Estimates, from a fitted model

For each compound: ML-estimated band gap [eV]; ML-estimated enthalpy of formation [eV/atom]; ML-estimated thermal conductivity λ [W/(m K)]
K₆Ta₀.₆₆Nb₃.₃₄S₂₅: 1.95, -0.91, 1.1
Yb₀.₄As₁.₆Se₃: 0.99, -0.47, 0.9
Sb3BrN4: 1.87, 0.18, 4.4
In₃AgAs₂Se₂: 0.50, -0.38, 1.8
La₃SeO₇: 4.02, -2.97, 1.8
Sr0.5Ba0.5Te: 3.28, -1.99, 3.0
Ti₀.₅Si₀.₅O₂: 4.21, -3.20, 6.1
Ga0.832Al0.168P0.1Sb0.9: 0.93, -0.26, 6.5
InFe0.47Cr0.53O3: 1.88, -1.97, 5.7
CuGa₀.₁₃Cr₀.₈₇Se₂ [No. 122]: 0.91, -0.54, 1.3
SPtSe: 0.85, -0.38, 15
In₂La₃S₇Cl: 2.46, -1.85, 0.9
KNd₂Cu₀.₉Mo₀.₁S₄: 1.68, -1.83, 1.4
Tm₀.₆Ce₁.₄Ge₂O₇: 3.42, -2.93, 2.6
CuIn₀.₇₂Al₀.₂₈S₂: 1.81, -0.72, 2.5
RbNa₈In₃P₆: 1.47, -0.53, 1.4
CdS₀.₂₆Te₀.₇₄: 1.47, -0.56, 2.1
TiTeO: 0.38, -1.96, 5.2
Cu₁.₇₆₄Tl₀.₁₉₆S: 1.25, -0.24, 0.57
B0.5Al0.5N: 6.08, -1.38, 47
KCuBr3: 1.83, -1.12, 0.72
ZnS₀.₉Te₀.₁: 3.17, -1.00, 6.4
CsSr3Cd10Sb6As3: 0.38, -0.49, 0.9
ScCuCa₀.₀₀₉₆Cd₀.₀₀₀₄O₂ [No. 166]: 3.89, -2.66, 6.0
Al₀.₇₇In₀.₂₃As₀.₈Sb₀.₂: 1.70, -0.45, 7.0
RbY₂TlS₄: 2.62, -1.91, 1.4
AgGa0.88In0.12S2: 2.57, -0.62, 0.9
AgAs2.55Sb0.45S5: 1.81, -0.18, 0.68
CaZrAl₀.₀₆B₁.₉₄O₆: 5.99, -3.25, 7.1
Cs3Ga3Si7Te20: 1.35, -0.46, 0.66
C₄K₂N₄PdSe₄ [No. 14]: 2.55, -0.06, 1.8
TaMnN₄: 1.44, -0.53, 10